A fitted model's guesses for real and hypothetical materials (not simulated directly):

MoSe2(0001) (P6_3/mmc) on LaYO3(110) (Pnma) was studied in ML-r2SCAN+rVV10 (remark: this method failed a lab check), where its work of separation equals 0.39 J/m^2. Within ML-r2SCAN+rVV10, Fm-3m NiSi2(110) on P63mc MgTe(10-10), fit 3 (remark: this method failed a lab check) is found to have a work of separation of 0.60 J/m^2. MgAl2O4(111) (Fd-3m) on In(110) (I4/mmm) was studied in ML-r2SCAN+rVV10 (remark: this method failed a lab check), where its work of separation equals 1.84 J/m^2. Pm-3m PrCd(100) on Cmcm SrSn(010) was studied in ML-r2SCAN+rVV10 (remark: this method failed a lab check), where its work of separation equals 1.11 J/m^2. Within ML-r2SCAN+rVV10, TiSi2(021) (Cmcm) on Ge2ON2(110) (Cmc2_1) (remark: this method failed a lab check) is found to have a work of separation of 1.93 J/m^2. Within ML-r2SCAN+rVV10, LaSe(100) (Fm-3m) on LaBO3(100) (Pnma), fit 3 (remark: this method failed a lab check) is found to have a work of separation of 0.90 J/m^2. Ir2P(100) (Fm-3m) on GeTe(11-20) (R3m) was studied in ML-r2SCAN+rVV10 (remark: this method failed a lab check), where its work of separation equals 3.28 J/m^2. NbB2(10-11) (P6/mmm) on Cu2O(110) (Pn-3m) was studied in ML-r2SCAN+rVV10 (remark: this method failed a lab check), where its work of separation equals 1.99 J/m^2. Fm-3m Co2FeSi(110) on F-43m BSb(110) was studied in ML-r2SCAN+rVV10 (remark: this method failed a lab check), where its work of separation equals 2.30 J/m^2. Al5C3N(0001) (P6_3/mmc) on Ag(111) (Fm-3m) was studied in ML-r2SCAN+rVV10 (remark: this method failed a lab check), where its work of separation equals 1.10 J/m^2. Within ML-r2SCAN+rVV10, P63/mmc Os(0001) on Cmc21 WP2(010) (remark: this method failed a lab check) is found to have a work of separation of 3.22 J/m^2. TlInTe2(110) (I4/mcm) on TlBiTe2(10-14) (R-3m) was studied in ML-r2SCAN+rVV10 (remark: this method failed a lab check), where its work of separation equals 0.38 J/m^2. HfN(100) (Fm-3m) on WB(001) (I4_1/amd), fit 2 was studied in ML-r2SCAN+rVV10 (remark: this method failed a lab check), where its work of separation equals 3.82 J/m^2. Within ML-r2SCAN+rVV10, Cr3C2(001) (Pnma) on MgGeN2(100) (Pna2_1) (remark: this method failed a lab check) is found to have a work of separation of 3.19 J/m^2. Fm-3m Ir2P(111) on P63/mmc NiSb(0001), fit 4 was studied in ML-r2SCAN+rVV10 (remark: this method failed a lab check), where its work of separation equals 3.45 J/m^2. BN(110) (F-43m) on Pd(111) (Fm-3m), fit 4 was studied in ML-r2SCAN+rVV10 (remark: this method failed a lab check), where its work of separation equals 1.99 J/m^2.